Estimated by a model fitted to DFT

crystal & method & remark & result \\
\hline
Al$_{3}$Sc(111)/MnP-type PdSi(011) stack & surrogate r2SCAN+rVV10 & this method has passed no lab check, and failed one on pairs that react & interfacial cleavage energy 2.57 J m⁻² \\
Pnma YScO3(001) on Pnma LaCrO3(001) & surrogate r2SCAN+rVV10 & - & work of separation (WoS) 3.17 J m⁻² \\